Surrogate-model predictions for real and hypothetical materials

We ran ML-r2SCAN, quasi-harmonic to first order on VCu [No. 67] and found that its mean linear thermal expansion at 300 K by r2SCAN is 11.6 10⁻⁶/K.
We ran ML-hybrid DFT (HSE06) on a missing F atom in molybdenum difluoride dioxide (MoO2F2) [No. 26] (remark: further charges may be stable) and found that its transition level above valence band (+1/0) is 2.97 eV.
When Al2Ge2O7(100) [C2/c] with a ZrSi2(001) [Cmcm] overlayer is calculated with ML-r2SCAN+rVV10 (remark: this method failed a lab check), the work of separation is 1.38 J/m².
When CaYRh [No. 107] is calculated with ML-r2SCAN+rVV10, the bulk modulus is 42.4 GPa.
When the (101) surface of Rb4Si5O12 [P-4] (from the bulk band edges) is calculated with ML-hybrid DFT (HSE06), the ionization potential is 6.43 eV.
We ran ML-r2SCAN with HSE06's shift on amorphous Ga36P9In36Se19 (remark: a learned potential made the glass; this method failed a lab check) and found that its estimated Tauc gap is 0.57 eV.
When Sc12Cr8S15 [No. 102] is calculated with ML-DFT (r2SCAN), the estimated band gap is 0.00 eV.
We ran ML-DFT (r2SCAN) on Y3Th3SiS4 [No. 156] and found that its bulk modulus is 96 GPa.
When the Cu3Au(111)/baddeleyite-structured ZrO2(−111) interface is calculated with ML-r2SCAN+rVV10 with HSE06 band edges, the electron barrier is 1.62 eV.
When Hf23.4Si7.2Ta2.3O67.1 glass is calculated with ML-DFT (r2SCAN) (remark: a learned potential made the glass), the static dielectric constant is 14.5.
When 1L-ZrSe2 contacted by Td-WTe2 is calculated with ML-r2SCAN+rVV10, the unrelaxed work of separation is 0.27 J/m².
We ran ML-r2SCAN+U, with HSE06's ε∞ on Sr6CrFe3P2O18 [No. 1] and found that its static dielectric constant is 20.2.
We ran ML-DFT (r2SCAN) on La3Ir2Zn9 [No. 71] and found that its plasma frequency is 3.28 eV.
When the (001) face of Hf3Ir7Si4 [No. 12] is calculated with ML-DFT (r2SCAN), the work function is 4.50 eV.
We ran ML-B3LYP on MgCo3O7 [No. 136] and found that its electronic permittivity is 9.3.
We ran ML-hybrid DFT (HSE06) on ordered GeTe0.75S0.25 [No. 31] and found that its estimated band gap is 0.83 eV.